Zn3Al [P63/mmc]; ML-r2SCAN+rVV10; predicted bandgap energy 0.0 eV
Cs3AuSe2 [R-3c]; ML-r2SCAN+rVV10; predicted bandgap energy 2.4 eV
Sc6Mn2Al3Zn3Sn4 [P1]; ML-r2SCAN; predicted bandgap energy 0.0 eV
Zr2Se [P-62m]; ML-r2SCAN; predicted bandgap energy 0.0 eV
VSnGePd3 [Pnnm]; ML-r2SCAN; predicted bandgap energy 0.0 eV
Mg2Pd5Pt [Pbam]; ML-r2SCAN; predicted bandgap energy 0.0 eV
Y2Pd2Ga [Cmmm]; ML-r2SCAN; predicted bandgap energy 0.0 eV
La12Mg5VCu3Rh4 [Cmmm]; ML-r2SCAN; predicted bandgap energy 0.0 eV
Ti12YAl3C6 [I-4m2]; ML-r2SCAN; predicted bandgap energy 0.0 eV
Hf3Mn3Zn5Te8Ir [P4/nmm]; ML-r2SCAN+rVV10; predicted bandgap energy 0.0 eV
Na4Cu6O5 [P-62c]; ML-r2SCAN+U; predicted bandgap energy 1.3 eV
Li2STe2 [R-3m]; ML-r2SCAN; predicted bandgap energy 0.0 eV